Within ML-HSE06+SOC, the ZnTe/InSb heterojunction on a (001) CdTe substrate (remark: this method failed a lab check) is found to have an electron barrier from the first layer into the second of -0.76 eV.
Within ML-r²SCAN, BaHgP2O7 (P-1) is found to have an estimated band gap of 2.78 eV.
Within ML-r²SCAN+rVV10, Cu(111) on Cu2O(111) (cuprite structure) (remark: this method failed a lab check) is found to have a work of separation of 2.06 J/m².
I4/mcm TiSb2(101) on Fd-3m Si(100) was studied in ML-r²SCAN+rVV10 (remark: this method failed a lab check), where its work of separation equals 1.70 J/m².
Within ML-r²SCAN+rVV10, AgTaMo2S6 (Cmcm) is found to have a formation energy of -0.97 eV per atom.
Cl replacing O in LuNbO4 (I41/a) was studied in ML-HSE06 (remark: further charges may be stable), where its transition level above valence band (0/-1) equals 4.50 eV.
Within ML-r²SCAN+rVV10, Sr2Bi4Sb (Fmmm) is found to have an estimated band gap of 0.00 eV.
Within ML-r²SCAN+rVV10, Al0.7Zr0.18Lu0.12O1.59 glass (remark: a learned potential made the glass) is found to have a formation energy of -3.38 eV/atom.
Rb3Y2AuS4 (P2/m) was studied in ML-r²SCAN, where its formation energy equals -1.74 eV per atom.
LiBaB9O15 (R3c) was studied in ML-r²SCAN, where its hole mass equals 15.9 m_e.
PtTe3 (Ia-3d) was studied in ML-r²SCAN+rVV10, where its estimated band gap equals 0.00 eV.
Sr0.25Si0.07Sb0.24Te0.44 glass was studied in ML-r²SCAN (remark: a learned potential made the glass), where its static dielectric constant equals 23.7.
Within ML-r²SCAN, Cr2MgO (R3m) is found to have a formation energy of -0.96 eV per atom.
Ca3In9Al2 (Immm) was studied in ML-r²SCAN, where its formation energy equals -0.29 eV per atom.
Within ML-r²SCAN with HSE06 band edges, As on Se's site in RhSbSe (P213) (in the growth that favours it most) (remark: further charges may be stable) is found to have a formation energy with Fermi level in mid gap of 0.46 eV.
a (112)-oriented MgHgSi2P4 surface (I-4) was studied in ML-r²SCAN, where its surface energy equals 0.88 J/m².
Within ML-r²SCAN, LaAuGa2 (Cmcm) is found to have an estimated band gap of 0.00 eV.
Within ML-r²SCAN, VAg6Sb12Au11 (Cmmm) is found to have a plasma frequency of 3.69 eV.
ZnRbF3 (Pm-3m) was studied in ML-r²SCAN, where its estimated band gap equals 4.88 eV.
the Co/Ge(110) interface was studied in ML-r²SCAN, where its interface energy equals 1.70 J/m².
the SrGeO3/KNbO3 heterojunction on a (001) LaScO3 substrate was studied in an ML model of a dielectric-dependent hybrid+SOC (remark: this method failed a lab check), where its electron barrier from the first layer into the second equals 0.64 eV.
Within ML-r²SCAN, PrCdSbO (P4/nmm) is found to have a shear modulus of 29.2 GPa.
Within ML-r²SCAN, LaSmPt4CO10 (C2) is found to have a formation energy of -1.68 eV per atom.
I on Se's site in Sr11CaSi4Se10 (P21/m) was studied in ML-r²SCAN+rVV10 with HSE06 band edges (remark: further charges may be stable), where its transition level above valence band (0/-1) equals 1.84 eV.
Li2Cr2TiS6 (C2/m) was studied in ML-r²SCAN, where its estimated band gap equals 1.05 eV.
PdSn on AlSb(001) was studied in ML-r²SCAN, where its interface energy equals 0.46 J/m².
Within ML-r²SCAN, silicon lanthanum oxynitride glass (La/(Si+La) = 0.23, N/(N+O) = 0.18) (remark: a learned potential made the glass) is found to have a formation energy of -2.72 eV/atom.
Cr4SeO5 (Iba2) was studied in ML-r²SCAN+rVV10, where its shear modulus equals 68 GPa.
the YScO3/Sr0.5Pb0.5Hf0.25Ti0.75O3 heterojunction on a (001) SrSn0.25Ti0.75O3 substrate was studied in an ML model of a dielectric-dependent hybrid+SOC (remark: this method failed a lab check), where its electron barrier from the first layer into the second equals -3.14 eV.
TlAlP2 (I-42d) was studied in ML-r²SCAN, where its bulk modulus equals 73 GPa.
Within ML-r²SCAN, a neutral vacancy on the N sublattice in Ca4TiN4 (P-1) (at the N-rich extreme) is found to have a formation energy of 3.49 eV.
Within ML-r²SCAN+rVV10, a (010)-oriented BaSrSb4As2 surface (P21/c) is found to have a surface energy of 0.56 J/m².